Estimates, from a fitted model

Columns: ML-estimated elastic constant C11 [GPa]; ML-estimated volume per atom [Å³]; ML-estimated linear thermal expansion coefficient [10⁻⁶/K]; ML-estimated coefficient of thermal conductivity [W/(m K)]
Mg0.982Ba0.018O2H2 155 8.32 14.3 13.8
CsZnGaSb2 55 31.5 20.8 1.44
YSb2S4Br 55 24.9 17.3 0.89
Zr(SeO4)2 127 13.39 9.2 3.37
TaClV 159 17.85 13.3 6.6
BaRbF3 71 22.0 22.9 1.89
Tl2SBr6 24.7 30.8 34.2 0.51
Yb5Si3 108 24.2 14.4 1.83
VCdPt5P 275 15.20 11.1 10.6
SrOsF6 (R-3, rhombohedral) 58 13.84 17.9 1.35
TlInSe1.2S0.8 53 26.7 9.2 0.62
Rb7Ce2CdCl15 35.0 34.0 26.2 0.65
Fe0.23Ir0.77 (Fm-3m, cubic) 435 13.70 7.9 34.8
WY 159 22.5 7.0 21.7
F2 6.3 15.15 44.1 2.33
Hf0.06Zr0.94Se0.9 (P-6m2, hexagonal) 186 20.0 9.6 4.60